{"compound": "IrSc/amorphous hafnium silicate interface, with 7 interfacial O atoms per nm²", "method": "ML-r2SCAN", "remark": "a learned potential made the glass; this method failed a lab check", "effective work function [eV]": 4.25}
{"compound": "Nb₃Mg/amorphous silica interface", "method": "ML-r2SCAN", "remark": "a learned potential made the glass; this method failed a lab check", "effective work function [eV]": 3.41}
{"compound": "largely disordered CaMo/amorphous zirconia interface", "method": "ML-r2SCAN", "remark": "a learned potential made the glass; this method failed a lab check", "effective work function [eV]": 3.53}
{"compound": "MgSc/amorphous alumina interface, with 7 interfacial O atoms per nm²", "method": "ML-r2SCAN", "remark": "a learned potential made the glass; this method failed a lab check", "effective work function [eV]": 3.17}
{"compound": "crystalline AgIr/amorphous hafnium oxide interface, with 4.5 interfacial O atoms per nm²", "method": "ML-r2SCAN", "remark": "a learned potential made the glass; this method failed a lab check", "effective work function [eV]": 5.68}
{"compound": "Sb3Ta on amorphous HfSiO4", "method": "ML-r2SCAN", "remark": "a learned potential made the glass; this method failed a lab check", "effective work function [eV]": 4.76}
{"compound": "crystalline Mo3NbN4 on amorphous ZrO2 with 2 O/nm² between them", "method": "ML-r2SCAN", "remark": "a learned potential made the glass; this method failed a lab check", "effective work function [eV]": 4.22}
{"compound": "largely disordered Ba₃Ir/amorphous zirconia interface, with 4.5 interfacial O atoms per nm²", "method": "ML-r2SCAN", "remark": "a learned potential made the glass; this method failed a lab check", "effective work function [eV]": 3.37}